Rough figures, taken from calculations and perturbed at random

monoclinic HfO$_2$ (P2$_1$/c), vacancy-mediated C diffusion on the O sublattice, neutral charge state by approximate HSE → migration barrier along [0 1 0] 2.1 eV
AlN (P63mc), Zr migration by the vacancy mechanism, wurtzite, on Al's site, paired with a vacancy of Al, charge -2 by approximate r²SCAN → migration barrier in all three dimensions 3.1 eV